These calculated values have been blurred a little, so none is exact.

With approximate HSE06 (VASP, unrelaxed), the shift in the Schottky barrier for electrons for substitutional Al on Si site 5 (2 Ti and 3 Si neighbours) in plane 1 of the a-Ti₀.₅₀Si₀.₅₀/Si contact (wide sample 9) is 0.3 eV.
For a Ga–Cu defect pair (Ga_Zn–Cu_Zn) in wurtzite zinc oxide (P6₃mc), we find the approximate HSE06 hybrid DFT binding energy Eb (isolated defects minus complex) for neutral defects to be about 0.37 eV.
We consider the MgWO₄ (010) (P2/c)/SrCaSi (100) (Pnma) interface, for which the approximate r²SCAN+rVV10 with HSE06 band edges valence band offset (MgWO₄ relative to SrCaSi) is -4.1 eV.
Approximate r²SCAN+rVV10 with HSE06 band edges valence band offset (Ba₃P₄ relative to Ge) for the Ba₃P₄ (010) (Fdd2)/Ge (110) (Fd3̄m) interface: about -0.3 eV.
The approximate r2SCAN meta-GGA number for the unrelaxed work of separation of crystalline AgZr on amorphous HfO2 (remark: a learned potential made the glass) is 2.99 J/m².
Q: What is the approximate HSE06 hybrid DFT binding energy Eb (isolated defects minus complex) for Fermi energy at the valence band edge for a H–Ta defect pair (Hᵢ–Ta_W) in 2H-tungsten diselenide? A: 1.14 eV.
The value we adopt for the approximate HSE06 (Ansatz, unrelaxed) E_seg relative to the bulk of the P_Si defect coordinated to 1 Ge and 3 Si at site 1 in plane 5 of Si₀.₅Ge₀.₅/a-Ti₀.₃₃(Si,Ge)0.67 junction sample 4 is about -0.31 eV.
The approximate r²SCAN+rVV10 with HSE06 band edges number for the valence band offset (Mo₀.₅W₀.₅Te₂ relative to PbI₂) of monolayer PbI₂ stacked on monolayer Mo₀.₅W₀.₅Te₂ (remark: this method failed a lab check: barrier for holes) is about 2.0 eV.
If you need the work of separation for a film of Lu (101̄0) (P6₃/mmc) on HfSi₂ (001) (Cmcm), approximate r²SCAN+rVV10 gives about 2.5 J/m².
We report the approximate HSE06 hybrid DFT (+3/+2) triple donor level below the conduction band for Si on Y's site next to Si on Y's site in cubic Y2O3 (Ia-3) as about 4.96 eV.
The approximate r2SCAN meta-GGA data give the E(d = 3.85 Å) − E(nearest pair) for q = +1 (lowest found) for a La–Hf defect pair (La_Al–Hf_Al) in sapphire (aluminum oxide) as about 0.62 eV.
System: Os(0001) on V-ended VB2(0001) (aluminium diboride structure); functional: approximate r²SCAN+rVV10; work of separation: about 6.30 J/m².
